Properties predicted by machine learning for known or invented materials.

La–Sc–Si–O glass (24.1 at.% La, 9.3 at.% Sc, 5.4 at.% Si and 61.1 at.% O) / ML-HSE06 (remark: a learned potential made the glass) / estimated band gap including tail states 5.09 eV